ML-r²SCAN+rVV10 with HSE06 band edges predicts that Fm-3m AgBr(100) on R-3m B6P(10-11) has a valence offset (film less substrate) of 0.06 eV.

ML-r²SCAN+rVV10 with HSE06 band edges predicts that trigonal Nd₂O₂Se(0001) grown on rhombohedral Sb₂Te₂Se(0001) (remark: 4f levels left out) has a valence offset (film less substrate) of -0.16 eV.

ML-r²SCAN+rVV10 with HSE06 band edges gives trigonal PtS₂(0001) grown on hexagonal AgCoO₂(101̄0) a valence offset (film less substrate) of 0.73 eV.

ML-r²SCAN+rVV10 with HSE06 band edges predicts that tetragonal Si₃Ge(112) [diamond structure (110)] grown on ErAlO₃(112̄0) [R3c] (remark: 4f levels left out) has a valence offset (film less substrate) of 4.70 eV.

ML-r²SCAN+rVV10 with HSE06 band edges gives cubic Cu₃TaSe₄(110) grown on rhombohedral SrZrN₂(101̄4) a valence offset (film less substrate) of -0.61 eV.

ML-r²SCAN+rVV10 with HSE06 band edges predicts that Pm-3m CsPbBr3(100) on F-43m GaAs(110), fit 2 has a valence offset (film less substrate) of -0.24 eV.

ML-r²SCAN+rVV10 with HSE06 band edges gives orthorhombic Ca₂Sn(100) grown on TiO₂(101) [P4₂/mnm] a valence offset (film less substrate) of 3.22 eV.

ML-r²SCAN+rVV10 with HSE06 band edges gives trigonal BeF₂(101̄0) grown on cubic CuCl(110) a valence offset (film less substrate) of -6.01 eV.

ML-r²SCAN+rVV10 with HSE06 band edges gives F-43m CuI(110) on Fm-3m SrSe(100) a valence offset (film less substrate) of 0.52 eV.

ML-r²SCAN+rVV10 with HSE06 band edges predicts that hexagonal BeO(101̄0) grown on cubic Gd₂O₃(110) (remark: 4f levels left out) has a valence offset (film less substrate) of -0.90 eV.

ML-r²SCAN+rVV10 with HSE06 band edges gives orthorhombic Ca₂SiO₄(010) grown on orthorhombic Ta₃N₅(110) a valence offset (film less substrate) of -1.94 eV.

ML-r²SCAN+rVV10 with HSE06 band edges predicts that rhombohedral NaScO₂(0001) grown on tetragonal Ba₂HfS₄(001) has a valence offset (film less substrate) of 0.22 eV.